Neural-network predictions for real and hypothetical materials

With ML-r2SCAN+rVV10, we obtain for Ca₂₁Bi₂CN₁₀ (Cmmm) an elastic constant (C11) of 115 GPa.
Calculations on Rb2KScCl6 (R-3m) with ML-r2SCAN+rVV10 yield an elastic constant (C11) of 34 GPa.
Calculations on Pd₂Ru₂B₂C (Cm) with ML-DFT (r2SCAN) yield an elastic constant (C11) of 368 GPa.
Calculations on Li₃ZrHP₂O₈ (R3c) with ML-DFT (r2SCAN) yield an elastic constant (C11) of 145 GPa.
With ML-r2SCAN+rVV10 and r2SCAN, we obtain for La₃AsSe₆ (Cmc2₁) an elastic constant (C11) of 77 GPa.
Calculations on Ge6Te5S (C2/m) with ML-r2SCAN+rVV10 yield an elastic constant (C11) of 102 GPa.
With ML-r2SCAN+rVV10, we obtain for Y₃AsTe₂ (Immm) an elastic constant (C11) of 140 GPa.
With ML-r2SCAN+U, we obtain for RbNiO2 (C2/m) an elastic constant (C11) of 71 GPa.
With ML-DFT (r2SCAN), we obtain for Na₂O₂ (P6̄m2) an elastic constant (C11) of 111 GPa.
With ML-DFT (r2SCAN), we obtain for LaRuAl (Pnma) an elastic constant (C11) of 125 GPa.
With ML-DFT (r2SCAN), we obtain for CrO₃ (P6₃) an elastic constant (C11) of 51 GPa.
Calculations on TmH₃ (P4/nmm) with ML-DFT (r2SCAN) yield an elastic constant (C11) of 178 GPa.
Calculations on Sc10Si4C3 (I4/mmm) with ML-DFT (r2SCAN) yield an elastic constant (C11) of 242 GPa.
With ML-DFT (r2SCAN), we obtain for Zr₂SiC (P6₃/mmc) an elastic constant (C11) of 271 GPa.
Calculations on NbGeN (Cmcm) with ML-DFT (r2SCAN) yield an elastic constant (C11) of 347 GPa.
Calculations on NaSbO₃ (P2₁/c) with ML-DFT (r2SCAN) yield an elastic constant (C11) of 179 GPa.